Machine-learning estimates, not calculations

bixbyite In2O3 (space group Ia-3), Ca_In substitutional defect adjacent to the Ca-on-In substitution; ML-estimated HSE06 (remark: shallow levels aren't counted); ε(0/-1) referenced to the valence band edge 1.18 eV
hafnon, HfSiO4, W substituting for Hf and substitutional Cd on the Si site on neighbouring sites; surrogate HSE06 (remark: shallow levels aren't counted); position of the +2/+1 level above the VBM 0.5 eV
zinc-blende GaAs (space group F-43m), As on Ga's site next to interstitial Co; surrogate HSE06; binding energy (attraction positive) for As_Ga(+1) + Co_i(+1) → As_Ga–Co_i(+2) -0.25 eV
4H-SiC, Zn on C's site next to interstitial Ni; ML-HSE06; stabilization energy of the pair in Zn_C(+1) + Ni_i(+1) → Zn_C–Ni_i(+2) 1.05 eV
La2O3 (space group P-3m1), +4 state of the Pd interstitial, hexagonal; ML-predicted HSE06; diffusion barrier 1.86 eV
HfO2 (space group P21/c), C migration by the vacancy mechanism, monoclinic, on O's site, paired with a vacancy of O, charge +2; ML-r2SCAN; migration enthalpy 2.36 eV
bulk hexagonal BN, single C atom replacing B in the first coordination shell of As substituting for N; ML-HSE06 (remark: shallow levels aren't counted); +1/0 level, VBM-referenced 3.23 eV
anatase TiO2 (space group I41/amd), complex of a F_O substitution and an extra, interstitial N atom; ML-HSE06 (remark: shallow levels aren't counted); ε(+6/+4) referenced to the valence band edge 1.33 eV
c-Si, Sb at a substitutional site next to interstitial vanadium; ML-estimated HSE06 (remark: shallow levels aren't counted); transition level above valence band (+2/+1) 0.63 eV
monoclinic ZrO2 (space group P21/c), Sn occupying one Zr site in the first coordination shell of a single O interstitial; estimated HSE06; energy released by the reaction Sn_Zr(0) + O_i(0) → Sn_Zr–O_i(0) -0.01 eV
Hf0.5Zr0.5O2 in hafnia's polar orthorhombic form, with Hf and Zr in alternate (001) planes, gallium replacing a zirconium atom paired with a hydrogen interstitial; surrogate HSE06; binding energy in the neutral charge state 4.98 eV
diamond, complex of Li at a C site and Re at a C site; ML-predicted HSE06; binding energy for Li_C(-1) + Re_C(+1) → Li_C–Re_C(0) 6.79 eV
rhombohedral LaAlO3 (space group R-3c), nearest-neighbor pair of a Sr_Al substitution and a Sn_Al substitution; surrogate HSE06 (remark: shallow levels aren't counted); ε(+1/0) above the valence band maximum 0.65 eV
wurtzite AlN, As_N-Y_Al complex; ML-HSE06 (remark: shallow levels aren't counted); transition level above valence band (+3/+2) 0.63 eV
rhombohedral YOF, Au interstitial with charge +2; ML-r2SCAN; rate-limiting migration barrier 1.69 eV
diamond-cubic Ge (space group Fd-3m), single K interstitial directly beside an interstitial H atom; estimated HSE06 (remark: shallow levels aren't counted); thermodynamic +2/0 level above the valence band 0.04 eV
β-Si3N4, Li_Si-Li_Si complex; estimated HSE06; binding energy for all-neutral constituents 1.97 eV
BAs (space group F-43m), Pt in interstitial configuration in charge state 0, zinc-blende; surrogate r2SCAN; migration barrier 1.21 eV
ZnTe (space group F-43m), C migration by the interstitial mechanism, zinc-blende, charge -2; estimated r2SCAN; diffusion barrier 0.76 eV
wurtzite GaN, vacancy on the N site beside Hf replacing a Ga atom; ML-predicted HSE06; energy released by the reaction Hf_Ga(+1) + v_N(-1) → Hf_Ga–v_N(0) 1.16 eV
bixbyite Y2O3, Nb occupying one Y site adjacent to the N-on-O substitution; estimated HSE06 (remark: shallow levels aren't counted); distance of the +6/+5 level below the conduction band 4.99 eV
GaP, Cd_Ga-V_Ga pair with charge -4, zinc-blende; ML-r2SCAN; rate-limiting migration barrier 2.11 eV
SiGe, ordered as zinc blende (the real alloy is random), cobalt atom occupying a silicon site beside boron at a silicon site; ML-predicted HSE06 (remark: shallow levels aren't counted); location of ε(-1/-2) above the valence band edge 0.77 eV
wurtzite BeO (space group P63mc), nearest-neighbor pair of a Ta_Be substitution and Na on the Be site; estimated HSE06 (remark: shallow levels aren't counted); 0/-1 level, VBM-referenced 7.76 eV